Estimated by a model fitted to DFT

{"compound": "molybdenum(110) bonded to Ti-ended calcium titanate (010) (orthorhombic perovskite structure)", "method": "ML-r²SCAN+rVV10", "remark": "this method failed a lab check: a work of adhesion's change between two substrates", "ideal work of separation [J m⁻²]": 2}
{"compound": "Cmcm YGe(010) on R32 Ni3S2(10-11)", "method": "ML-r²SCAN+rVV10", "ideal work of separation [J m⁻²]": 2}
{"compound": "cubic aluminum phosphide (110) on a cubic ScNiSb(110) substrate", "method": "ML-r²SCAN+rVV10", "ideal work of separation [J m⁻²]": 1.5}
{"compound": "face-centered cubic palladium(100) on a monoclinic gallium(III) selenide (010) substrate", "method": "ML-r²SCAN+rVV10", "remark": "this method failed a lab check: work of separation", "ideal work of separation [J m⁻²]": 1.9}
{"compound": "hexagonal aluminum diboride (10-11) on a 3C-Ag(110) substrate", "method": "ML-r²SCAN+rVV10", "ideal work of separation [J m⁻²]": 1.9}
{"compound": "rhombohedral boron subarsenide (10-11) on an orthorhombic rhodium(III) sulfide (001) substrate", "method": "ML-r²SCAN+rVV10", "ideal work of separation [J m⁻²]": 3.1}
{"compound": "cubic Laves phase NdMg2(100) on a NaCl-type terbium arsenide (100) substrate", "method": "ML-r²SCAN+rVV10", "ideal work of separation [J m⁻²]": 1.9}
{"compound": "C2/m MgV2O6(001) on R-3c InBO3(10-11)", "method": "ML-r²SCAN+rVV10", "ideal work of separation [J m⁻²]": 1.1}
{"compound": "orthorhombic BaSiN2(010) on a rhombohedral indium fluoride (01-12) substrate", "method": "ML-r²SCAN+rVV10", "ideal work of separation [J m⁻²]": 0.8}
{"compound": "tetragonal titanium hydride (101) on a tetragonal KInTe2(110) substrate", "method": "ML-r²SCAN+rVV10", "remark": "this method failed a lab check: work of separation", "ideal work of separation [J m⁻²]": 0.9}
{"compound": "calcium(001) bonded to molybdenum monoboride (112) (α-MoB structure)", "method": "ML-r²SCAN+rVV10", "remark": "this method has passed no lab check, and failed one on pairs that react", "ideal work of separation [J m⁻²]": 2.4}
{"compound": "Fm-3m Co2FeAl(111) on R-3m Ba3Nb2O8(0001)", "method": "ML-r²SCAN+rVV10", "remark": "this method failed a lab check: work of separation", "ideal work of separation [J m⁻²]": 0.4}
{"compound": "R-3m Ge4As2Te7(0001) on I41/amd SrCu2O2(100)", "method": "ML-r²SCAN+rVV10", "ideal work of separation [J m⁻²]": 0.7}
{"compound": "monoclinic bismuth dioxide (100) on a tetragonal tribarium silicate (110) substrate", "method": "ML-r²SCAN+rVV10", "ideal work of separation [J m⁻²]": 1.5}
{"compound": "P-3m1 TiSe2(0001) on P63/mmc Ta2GaC(0001)", "method": "ML-r²SCAN+rVV10", "ideal work of separation [J m⁻²]": 2.3}
{"compound": "Pm-3m YPd3(110) on P63/mmc Be(10-10)", "method": "ML-r²SCAN+rVV10", "ideal work of separation [J m⁻²]": 3.7}